Surrogate-model predictions

## K2HgO2 (001) (I4/mmm) deposited on Ag2ZnSnS4 (001) (I-42m)
ML-predicted r2SCAN+rVV10 results
work of separation (WoS): 0.58 J/m^2

## YbIn (110) (Pm-3m) deposited on Mg (0001) (P63/mmc)
ML-predicted r2SCAN+rVV10 results
work of separation (WoS): 1.46 J/m^2

## NbB2 (11-20) (P6/mmm) deposited on Si2N2O (100) (Cmc21)
ML-predicted r2SCAN+rVV10 results
remark: this method failed a lab check: work of separation
work of separation (WoS): 2.54 J/m^2

## Y2C (0001) (R-3m) deposited on LuNbO4 (110) (C2/c)
ML-predicted r2SCAN+rVV10 results
remark: this method failed a lab check: work of separation
work of separation (WoS): 1.38 J/m^2

## Sc5Ge3 (10-10) (P63/mcm) deposited on Pt2Si3 (0001) (P63/mmc)
ML-predicted r2SCAN+rVV10 results
work of separation (WoS): 3.31 J/m^2

## FePt (101) (P4/mmm) deposited on NdPt2 (110) (Fd-3m)
ML-predicted r2SCAN+rVV10 results
work of separation (WoS): 3.16 J/m^2

## Nb3B4 (001) (Immm) deposited on Ni3B (001) (Pnma)
ML-predicted r2SCAN+rVV10 results
work of separation (WoS): 5.22 J/m^2

## MoC (11-20) (P-6m2) deposited on Sn (100) (I41/amd)
ML-predicted r2SCAN+rVV10 results
work of separation (WoS): 2.47 J/m^2